1. InAs0.5P0.5/In0.5Al0.5As0.3125Sb0.6875 on In0.875Al0.125As(001): ML-HSE06 + spin-orbit coupling (remark: this method failed a lab check) valence band offset ΔE$_{v}$ (positive if lower in In$_{0.5}$Al$_{0.5}$As$_{0.3125}$Sb$_{0.6875}$) -0.57 eV
2. Mg$_{3}$RhSi$_{2}$ (P4mm, no. 99): ML-DFT-HSE06 predicted E$_{gap}$ 0.00 eV
3. SrAgSCl (P4/nmm, no. 129): ML-GW (G₀W₀@r2SCAN) predicted E$_{gap}$ 2.88 eV
4. R-3m SrZrN$_{2}$(10-14)/P6$_{3}$/mmc BN(0001) interface: ML-r2SCAN+rVV10 with HSE06 band edges valence band offset ΔE$_{v}$ (positive if lower in BN) 3.54 eV
5. CoOs7 (P-6m2): ML-DFT-r2SCAN formation energy 0.09 eV per atom
6. Au16Zr15SnO56 (R-3m): ML-DFT-HSE06 predicted E$_{gap}$ 2.92 eV
7. Cs3KPu2Se6 (C2/m): ML-DFT-HSE06 predicted E$_{gap}$ 1.24 eV
8. monolayer ZrS3 on In(001): ML-r2SCAN+rVV10 unrelaxed interfacial cleavage energy 0.38 J/m2
9. NiAl/AlGaN$_{2}$(10-10) Schottky junction: ML-r2SCAN with HSE06 band edges (remark: this method failed a lab check) electron injection barrier 1.86 eV
10. La(001) on RuSi(110) (caesium chloride structure): ML-r2SCAN+rVV10 (remark: this method failed a lab check) separation work 2.94 J/m2
11. MnIr2Te2Se2 (C2/m), at 300 K: ML-DFT-r2SCAN κ$_{lat}$ without phonon-isotope scattering 4.3 W/m·K
12. ScOBr homobilayer: ML-r2SCAN+rVV10 (remark: this method failed a lab check) work of adhesion (W$_{ad}$) 0.213 J/m2
13. Cs$_{4}$U$_{9}$Tl$_{2}$Po$_{2}$Te$_{4}$O$_{42}$ (P-1, no. 2): ML-DFT-r2SCAN incompressibility 36.8 GPa
14. LiMnPaO$_{4}$ (010) (Cmcm, no. 63), from the bulk band edges: ML-DFT-HSE06 IP 5.91 eV
15. P6$_{3}$/mmc Ti$_{3}$Al(10-10)/C2/c BiVO$_{4}$(11-1) interface: ML-r2SCAN+rVV10 with HSE06 band edges (remark: this method failed a lab check) electron injection barrier 0.27 eV
16. RbSnF$_{5}$ (C2/c, no. 15): ML-DFT-HSE06 predicted E$_{gap}$ 7.10 eV